Estimated by a model fitted to DFT

Fm-3m TaC(100) on P21/m Ta2Se3(10-1) by surrogate r²SCAN+rVV10 → interface separation energy 0.87 J m-2
NbIr3(100)/Y2BiO2(101) junction by surrogate r²SCAN+rVV10 → interface separation energy 2.25 J m-2
Sc(0001) on O-ended PtCoO2(01−11) (delafossite structure) by surrogate r²SCAN+rVV10 (remark: this method has passed no lab check, and failed one on pairs that react) → work of interfacial separation per unit area 5.15 J m-2
fluorite-structured barium fluoride (110)–indium(101) interface by surrogate r²SCAN+rVV10 (remark: this method failed a lab check: a work of adhesion's change between two substrates) → work of interfacial separation per unit area 0.35 J m-2
ytterbium disilicide (11-21)/pentavanadium trisilicide (100) junction by surrogate r²SCAN+rVV10 → interface separation energy 3.9 J m-2
Hf3AlN(010)/calcium orthostannate (010) junction by surrogate r²SCAN+rVV10 (remark: this method failed a lab check: work of separation) → interface separation energy 4.42 J m-2
silver(100)/indium phosphide (111)B junction by surrogate r²SCAN+rVV10 (remark: this method failed a lab check: work of separation) → interface separation energy 1.43 J m-2
Fm-3m SnF3(110) on Fm-3m NaI(110) by surrogate r²SCAN+rVV10 → interface separation energy 0.26 J m-2
cobalt monosilicide (111)/indium monosulfide (101) junction by surrogate r²SCAN+rVV10 (remark: this method failed a lab check: work of separation) → interface separation energy 2.15 J m-2
Pm-3n Nb3Pt(111) on P-3m1 SrZn2P2(0001) by surrogate r²SCAN+rVV10 (remark: this method failed a lab check: work of separation) → interface separation energy 3.02 J m-2
ruthenium(0001)/cubic lanthanum(110) junction by surrogate r²SCAN+rVV10 → interface separation energy 3.3 J m-2
iridium trifluoride (10-14)/silver cobalt oxide (0001) junction by surrogate r²SCAN+rVV10 → interface separation energy 1.95 J m-2